Machine-learning estimates for real and hypothetical materials.

Ta (Im-3m), dilute Sr solute / ML-r2SCAN / heat of solution from its element: 4.22 eV
S5Se41Zr54 glass / ML-r2SCAN (remark: a learned potential made the glass) / static dielectric constant: 19.5
Y3ONS2 (C2/m), magnesium at the yttrium position / ML-HSE06 (remark: further charges may be stable) / transition level above valence band (0/-1): 0.68 eV
Si0.86W0.09B0.05O2.065 glass / ML-r²SCAN+rVV10 (remark: a learned potential made the glass) / formation energy: -2.86 eV/atom
KSi2Ge3 (Cmcm) / ML-r2SCAN / estimated band gap: 0.00 eV
TbAlP10Os2Au4 (P3m1) / ML-r2SCAN / bulk modulus: 132 GPa
P42/nmc ZrO2(001) on P4/mbm KAlF4(001) / ML-r²SCAN+rVV10 with HSE06 band edges / valence offset (film less substrate): -0.98 eV
Ca2Bi2Se5 (P-3m1), antimony at the bismuth position / ML-DD-RSH-CAM (remark: further charges may be stable) / transition level above valence band (+1/0): 0.51 eV
Al0.9B0.1OxNy glass (N/(N+O) = 0.38) / ML-r²SCAN+rVV10 (remark: a learned potential made the glass) / density: 3.00 g/cm³
Mn2Ga3 (I4/mmm) / ML-r2SCAN / estimated band gap: 0.00 eV
SnSiF (R-3m), 300 K / ML-r2SCAN / isotopically pure lattice thermal conductivity: 7.2 W/(m K)
LiI(110)/CuInSe2(101) / ML-r²SCAN+rVV10 (remark: this method failed a lab check) / work of separation: 0.42 J/m²
Ca solute in Ta at 750 K / ML-r2SCAN / free energy of segregation to grain boundaries: -1.16 eV
Ca2HfO4 (I4/mmm) / an ML model of a calculation of effective masses (r²SCAN on HSE06's structure, without spin-orbit coupling) / mean hole mass: 1.42 mₑ
LaNO3 (R3m) / ML-r2SCAN / static dielectric constant: 10.9
AlVO4 (P-1), temperature: 300 / ML-r2SCAN / mean lattice thermal conductivity with one isotope of each element at 300 K by the Boltzmann equation in r2SCAN: 8.0 W/(m K)
TiVAl (P63/mmc) / ML-r2SCAN / formation energy: -0.33 eV/atom
a-SiO2/a-HfO2 interface with Sr–Ho oxide interlayer (cation ratio 75:25) / ML-r2SCAN (remark: a learned potential made the glass; this method failed a lab check; the HfO2 is largely crystalline) / threshold shift: -0.992 V
HgCdSe (Hg content 43.75%)–InAlAs (In content 31.25%) heterointerface, (001) orientation, at the in-plane lattice constant of AlAs0.25Sb0.75 / ML-HSE06+SOC (remark: this method failed a lab check) / electron barrier from the first layer into the second: 1.18 eV
SmMn2Zn3 (P6/mmm), (30-31) surface / ML-r2SCAN / surface energy: 1.39 J/m2
amorphous Ti54N25H21 at 2.895 g/cm³ / ML-r²SCAN+rVV10 (remark: a learned potential made the glass) / Young's modulus: 284 GPa
Na2NiTeO6 (P-31c) / ML-r²SCAN+U / formation energy: -1.39 eV/atom
(111)-oriented Hf2Zr4Bi3P2 surface (P-42m) / ML-r2SCAN / work function: 3.88 eV
C6H18Cl4N2Pb (P21/c) / ML-HSE06 / estimated band gap: 3.86 eV